According to ML-r2SCAN+rVV10 with HSE06 band edges, F on S's site in MgZn2S3 (space group Cc) (remark: further charges may be stable) has a charge-state transition level (−1/0) referenced to the VBM of 2.94 eV.
According to ML-r2SCAN+rVV10, LaMg3(100) covered by NdGa2(0001) (remark: this method failed a lab check) has an ideal work of separation of 2.36 J m⁻².
According to ML-HSE06, a carbon substitutional on phosphorus (C_{P}) in monoclinic iron tetraphosphide (space group P21/c) (remark: further charges may be stable) has a charge-state transition level (0/+1) referenced to the VBM of 0.44 eV.
According to ML-r2SCAN, LiCdAs (space group F-43m) has a high-frequency dielectric constant ε∞ of 11.6.
According to ML-r2SCAN with HSE06's shift, non-crystalline P0.72Te0.28 (remark: a learned potential made the glass; this method failed a lab check) has a predicted optical band gap Eg from the Tauc plot of 0.82 eV.
According to ML-optB86b-vdW, monoclinic Nb8VTe2Pb7Se14 (space group Cm) has a predicted band-gap energy of 0.00 eV.
At the ML-r2SCAN+rVV10 level, monoclinic LaSb3S6 (space group P21/m) shows a formation energy of -0.87 eV atom⁻¹.
According to ML-r2SCAN, the orthorhombic Ca2Au3Al2 (041) surface (space group Cmcm) has a surface formation energy of 0.92 J m⁻².